The following values are all machine-learning estimates of the named functional's results, rather than calculations or measurements. Some random noise has been added.

For the relaxed separation work (lower of the values for leaving the impurity on the film or on the substrate) for a film of Fe(110) on Zr-ended aluminium diboride-type ZrB2(0001) with C at an areal density of 13.5 nm^-2 at the interface (remark: this method has passed no lab check, and failed one on pairs that react), the ML-estimated r2SCAN+rVV10 value is 5.2 J/m2.
When Au(001)/V-ended VB2(0001) (aluminium diboride structure) with 9.7 atoms/nm² of Mg between film and substrate (remark: not checked against measurements) is treated with ML-estimated r2SCAN, the relaxed work of adhesion is 2.7 J/m².
This section concerns the CuAu(101)/WO3(001) (monoclinic tungsten trioxide structure) stack with C at 0.88 monolayer coverage between the layers (remark: this method failed a lab check: a work of adhesion's change between two substrates), whose relaxed separation work (lower of the values for leaving the impurity on the film or on the substrate) in ML-estimated r2SCAN+rVV10 is 0.5 J/m2.
Within the ML-estimated r2SCAN approximation, the interfacial work of separation (both surfaces relaxed, impurity retained by the one that binds it more strongly) for Ba(110) on bixbyite-type Sc2O3(110) with B impurities at 1.4e15 cm⁻² between them (remark: not checked against measurements) takes the value about 0.49 J/m².
Density functional theory with ML-estimated r2SCAN puts the relaxed adhesion energy (work per area to split the interface, minimized over which surface keeps the impurity) for the TiN(001)/C49-type TiSi2(001) interface after the addition of O impurities at 1.3e15 cm⁻² (remark: not checked against measurements) at 1.3 J/m2.
The interfacial work of separation (both surfaces relaxed, impurity retained by the one that binds it more strongly) for zinc blende-type SiC(110) coated with TiN(001), with Cl at 0.12 monolayer coverage at the boundary (remark: not checked against measurements), according to ML-estimated r2SCAN, is 0.29 J/m2.
Q: What is the ML-estimated r2SCAN+rVV10 interfacial work of separation (both surfaces relaxed, impurity retained by the one that binds it more strongly) for a layer of Mo(110) on a substrate of Ti-ended PbTiO3(100) (tetragonal perovskite structure) with S at 0.89 monolayer coverage sandwiched between them (remark: this method failed a lab check: a work of adhesion's change between two substrates)? A: 0.7 J/m2.
Within the ML-estimated r2SCAN+rVV10 approximation, the relaxed work of separation (impurity left on the energetically preferred surface) for an interface holding 12.6 atoms of Mg per square nanometre between Li(110) and HfC(110) (rock salt structure) (remark: this method has passed no lab check, and failed one on pairs that react) takes the value about 1.44 J/m².
The relaxed work of separation that ML-estimated r2SCAN assigns to Na(110) on LaAlO3(10-10) (rhombohedral perovskite structure) with H at a dose of 8.6e14 cm^-2 trapped beneath the film (remark: not checked against measurements) is 1.0 J/m2.
